Surrogate-model predictions

wurtzite zinc oxide, complex formed by iron at the zinc position and niobium at the zinc position by ML-predicted DFT-HSE06 -> binding energy (positive if they attract) (Fermi level at the valence band's top) -1.26 eV
α-quartz SiO2 (P3221), Fe on Si's site next to interstitial Li by ML-estimated DFT-HSE06 -> binding energy (positive if they attract) (Fe_Si(0) + Li_i(+1) → Fe_Si–Li_i(+1)) 0.15 eV
C (Fd-3m), Li on C's site next to N on C's site by ML-estimated DFT-HSE06 (remark: shallow levels aren't counted) -> transition level above valence band (+1/0) 0.84 eV
ZrSiO4 (I41/amd), Ga on O's site next to Na on Si's site by surrogate DFT-HSE06 -> binding energy (positive if they attract) (Ga_O(+2) + Na_Si(-3) → Ga_O–Na_Si(-1)) 4.22 eV
bixbyite scandia, vanadium diffusing interstitially, net charge +5 by estimated DFT-r2SCAN -> migration barrier 2.05 eV
sphalerite zinc telluride, complex formed by arsenic at the zinc position and beryllium at the zinc position by ML-predicted DFT-HSE06 (remark: shallow levels aren't counted) -> transition level above valence band (+1/0) 1.09 eV
corundum (aluminum oxide), complex formed by calcium at the aluminum position and an oxygen interstitial by surrogate DFT-HSE06 -> binding energy (positive if they attract) (Fermi level at the valence band's top) 0.63 eV
baddeleyite-type hafnia, complex formed by nitrogen at the oxygen position and a cobalt interstitial by estimated DFT-HSE06 -> binding energy (positive if they attract) (N_O(+4) + Co_i(+2) → N_O–Co_i(+6)) -1.16 eV
hexagonal lanthana, phosphorus diffusing interstitially, triply positive by surrogate DFT-r2SCAN -> migration barrier 1.92 eV
rutile germania (P4_2/mnm), complex formed by magnesium at the germanium position and a nitrogen interstitial by ML-estimated DFT-HSE06 -> binding energy (positive if they attract) (Fermi level at the valence band's top) 1.96 eV
monoclinic HfZrO4 (HZO) (Pc), complex formed by copper at the zirconium position and lutetium at the hafnium position, modeled as an ordered alloy by ML-estimated DFT-HSE06 (remark: shallow levels aren't counted) -> transition level above valence band (-3/-4) 3.26 eV
rhombohedral LaAlO3 (R-3c), Hf on Al's site next to In on Al's site by ML-DFT-HSE06 -> binding energy (positive if they attract) (Fermi level at the valence band's top) -0.05 eV
monoclinic ZrO2 (P21/c), As on Zr's site next to interstitial N by ML-DFT-HSE06 -> binding energy (positive if they attract) (between neutral defects) 2 eV
wurtzite aluminum nitride (P6_3mc), complex formed by germanium at the aluminum position and selenium at the nitrogen position by surrogate DFT-HSE06 -> binding energy (positive if they attract) (Ge_Al(-1) + Se_N(+1) → Ge_Al–Se_N(0)) 1.38 eV
zinc-blende silicon carbide, complex formed by chlorine at the silicon position and a hydrogen interstitial by ML-estimated DFT-HSE06 (remark: shallow levels aren't counted) -> transition level above valence band (+1/0) 1.78 eV
rutile tin dioxide, complex formed by sulfur at the oxygen position and tantalum at the tin position by surrogate DFT-HSE06 (remark: shallow levels aren't counted) -> transition level above valence band (+5/+3) 0.64 eV
wurtzite gallium nitride, complex formed by boron at the gallium position and boron at the gallium position by ML-predicted DFT-HSE06 (remark: shallow levels aren't counted) -> transition level above valence band (+1/0) 0.6 eV
zinc-blende cadmium telluride, complex formed by sodium at the cadmium position and a beryllium interstitial by estimated DFT-HSE06 -> binding energy (positive if they attract) (Fermi level at mid-gap) 0.91 eV
β-gallium(III) oxide, complex formed by carbon at the oxygen position and lutetium at the gallium position by ML-predicted DFT-HSE06 (remark: shallow levels aren't counted) -> transition level above valence band (+4/+3) 2.04 eV
2H-tungsten diselenide, complex formed by carbon at the selenium position and niobium at the tungsten position by ML-DFT-HSE06 -> binding energy (positive if they attract) (between neutral defects) -0.04 eV
InGaZnO4 (P2/m), N on O's site next to P on In's site, an ordered alloy by estimated DFT-HSE06 -> binding energy (positive if they attract) (between neutral defects) 1.97 eV
rock-salt tantalum carbide, carbon-vacancy-assisted migration of carbon-site lutetium by ML-predicted DFT-r2SCAN -> migration barrier 4.19 eV
beta-silicon nitride, complex formed by germanium at the silicon position and a sodium interstitial by ML-predicted DFT-HSE06 (remark: shallow levels aren't counted) -> transition level above valence band (+1/-1) 3.79 eV
fcc gold, gold-vacancy-assisted migration of gold-site molybdenum by estimated DFT-r2SCAN -> migration barrier 1.03 eV